Estimated by a model fitted to DFT

Calculations on Cr diffusing interstitially in rutile germanium dioxide (P4₂/mnm) (q = +3) with estimated r²SCAN yield a migration barrier of 1.62 eV. With ML-estimated HSE, we obtain for diffusion of the As_O-V_O complex in monoclinic zirconia (P2₁/c) (q = +1) a migration barrier of 2.68 eV. With ML-estimated r²SCAN, we obtain for C migration by the vacancy mechanism in ZnTe (F-43m) (zinc-blende, on Te's site, paired with a vacancy of Te, charge -1) a migration barrier of 2.04 eV. Calculations on W diffusing interstitially in tetragonal tin monoxide (P4/nmm) (q = +2) with ML-r²SCAN yield a migration barrier of 1.25 eV.